Surrogate-model predictions (not calculations).

Task: estimate the ML model of the study of a defect (r²SCAN, against HSE06's band edges) result for the Cl_i defect in BiTaO4 [Pnna] (remark: further charges may be stable).
Answer: defect formation energy at mid-gap under the most favorable growth conditions 3.47 eV

Task: estimate the ML-r²SCAN with HSE06 band edges result for the Fe_Li defect in Li4WO5 [P-1] (in the growth that favours it most) (remark: further charges may be stable).
Answer: E_form (EF at midgap) -0.95 eV

Q: What does ML-RPBE give for a (1 1 1)-oriented Ca3In7 surface [Im-3m]?
A: The RPBE adsorption energy of H is 0.10 eV.

Task: estimate the ML-r²SCAN+rVV10 result for CdIn3O5F [I212121].
Answer: average electron effective mass 0.207 mₑ

Task: estimate the ML-PBEsol result for a (10-10)-oriented HfGe3SnB2N2 surface [P6_3mc].
Answer: E_surf 1.36 J/m²

Task: estimate the ML-r²SCAN result for a Ti3La gate on a-SiO2 (remark: a learned potential made the glass).
Answer: unrelaxed Wad 2.50 J/m²

Q: What does ML-r²SCAN, quasi-harmonic to first order give for La2Sn3Ir9Pt3 [I4/mmm]?
A: The αV/3 at 300 K (r2SCAN) is 8.4 10⁻⁶/K.

Q: What does ML-r²SCAN+rVV10 give for LiSr2LaTe4 [I-42m]?
A: The valence-band hole effective mass is 0.70 mₑ.

Q: What does ML-r²SCAN+rVV10 give for amorphous Hf63Al14In13Ta10 oxide (remark: a learned potential made the glass)?
A: The energy of formation is -3.37 eV/atom.

Task: estimate the ML-DD-RSH-CAM result for N on S's site in Ag2MgSiS4 [I-4] (remark: further charges may be stable).
Answer: (0/−1) level relative to the valence band maximum 1.12 eV

Q: What does ML-r²SCAN give for aluminum containing dissolved iridium at 400 kelvin?
A: The Gibbs free energy of grain boundary segregation is -0.63 eV.

Task: estimate the ML-r²SCAN with HSE06 band edges result for Ni on Al's site in TlAlGeS3 [P21/m] (remark: further charges may be stable).
Answer: (+1/0) level relative to the valence band maximum 0.01 eV

Task: estimate the ML-r²SCAN+rVV10 result for CH6IN2NaO2 [Pmn2_1].
Answer: valence-band hole effective mass 3.3 mₑ

Task: estimate the ML-r²SCAN with HSE06 band edges result for the Ge_As defect in MgAs2 [P2_1/c] (remark: further charges may be stable).
Answer: (+1/0) level relative to the valence band maximum 0.11 eV

Q: What does ML-r²SCAN give for TaNbMn4 [P-3m1]?
A: The G is 102 GPa.

Task: estimate the ML-r²SCAN result for AgAl5S8 [P-4].
Answer: optical permittivity ε_opt 4.80

Q: What does ML-r²SCAN give for Cu55Au4Si7 [P-1]?
A: The bulk modulus B0 is 160 GPa.

Q: What does ML-r²SCAN+rVV10 give for Al0.43Si0.37Nb0.2O1.89 glass (remark: a learned potential made the glass)?
A: The energy of formation is -3.01 eV/atom.

Task: estimate the ML-r²SCAN+rVV10 result for orthorhombic perovskite-structured CaZrO3(001) covered by Ru(0001) (remark: this method failed a lab check).
Answer: W_sep 1.63 J/m²

Q: What does ML-HSE06 give for Ta4Pd [Ama2]?
A: The estimated Eg is 0.00 eV.

Task: estimate the ML model of a learned potential result for silicon scandium tantalum oxynitride glass (Sc/(Si+Sc+Ta) = 0.36, Ta/(Si+Sc+Ta) = 0.18, N/(N+O) = 0.39).
Answer: mass density 4.33 g/cm^3

Task: estimate the ML-r²SCAN+rVV10 result for W0.56Ti0.44O2.56 glass (remark: a learned potential made the glass).
Answer: Young's modulus (Y) 54 GPa

Task: estimate the ML-r²SCAN result for Zr5Ru4Rh [R32].
Answer: formation enthalpy -0.72 eV/atom

Q: What does ML-r²SCAN give for hafnium lanthanum oxynitride glass (La/(Hf+La) = 0.16, N/(N+O) = 0.14) (remark: a learned potential made the glass)?
A: The DC dielectric constant is 21.6.

Task: estimate the ML-r²SCAN+rVV10 result for HfSc24Ti7In8 [Pm].
Answer: formation enthalpy -0.22 eV/atom

Task: estimate the ML-r²SCAN+rVV10 result for the Ni(111)/monolayer SnO contact.
Answer: work per unit area to rigidly separate the interface 1.76 J/m²

Task: estimate the ML-r²SCAN result for amorphous SiO2/HfO2 with an oxide layer of 50% C and 50% Ta (remark: a learned potential made the glass; this method failed a lab check; the HfO2 is largely crystalline).
Answer: threshold voltage shift -0.405 V

Q: What does ML-r²SCAN give for a (1 0 3)-oriented Ta7WGe16 surface [F222]?
A: The E_vac − EF is 4.39 eV.

Q: What does ML-r²SCAN+rVV10 give for amorphous In67Ga16Sb10Zn7 oxide (remark: a learned potential made the glass)?
A: The Young's modulus (Y) is 109 GPa.

Task: estimate the ML-r²SCAN result for the (11-2) surface of Hf4VC5 [C2/m].
Answer: E_surf 1.63 J/m²

Q: What does ML-r²SCAN give for the V_C[0] defect in NbC [P6_3/mmc] (C-rich)?
A: The defect formation enthalpy ΔHf is 0.54 eV.

Q: What does ML-HSE06+SOC give for the In0.3125Ga0.6875As0.25Sb0.75/In0.0625Al0.9375As0.5625Sb0.4375 heterojunction (substrate: In0.625Al0.375As(001)) (remark: this method failed a lab check)?
A: The valence band offset of the first layer with respect to the second layer is 0.80 eV.